C9H18N2O3S (P21), interstitial O by ML-DD-RSH-CAM (remark: further charges may be stable) → transition level above valence band (+1/0) 2.14 eV
ScBO3 (R-3c), substitutional In on the B site (In_{B}) by ML-hybrid DFT (HSE06) (remark: further charges may be stable) → transition level above valence band (+1/0) 1.14 eV
Y2TeS6 (C2/m), Zr on Y's site by ML-r²SCAN+rVV10 with HSE06 band edges (remark: further charges may be stable) → transition level above valence band (+1/0) 1.21 eV
BaMgSc2Ge2N6 (Cmcm), N monovacancy (V_{N}) by ML-r²SCAN with HSE06 band edges (remark: further charges may be stable) → transition level above valence band (+1/0) 2.64 eV